Machine-learning estimates, not calculations

polar orthorhombic HfO2 (Pca2_1), silver substitutional on hafnium adjacent to a phosphorus substitutional on hafnium | ML-estimated HSE06 hybrid DFT | pairing energy (Ag(Hf)^{•} + P(Hf)^{•} → (Ag(Hf)–P(Hf))^{••}, energy released on pairing) 0.74 eV
4H-SiC, interstitial carbon adjacent to vanadium at an interstitial site | ML-estimated HSE06 hybrid DFT (remark: shallow levels aren't counted) | transition level ε(-/0) measured from the VBM 2.68 eV
α-Al2O3 (R-3c), strontium substitutional on aluminum adjacent to copper at an interstitial site | estimated HSE06 hybrid DFT | pairing energy (Sr(Al)′ + Cu(i)′ → (Sr(Al)–Cu(i))′′, energy released on pairing) 0.32 eV
diamond cubic Si (Fd-3m), fluorine at an interstitial site adjacent to sodium at an interstitial site | ML-estimated HSE06 hybrid DFT | pairing energy (F(i)^{•} + Na(i)^{•} → (F(i)–Na(i))^{••}, energy released on pairing) -0.15 eV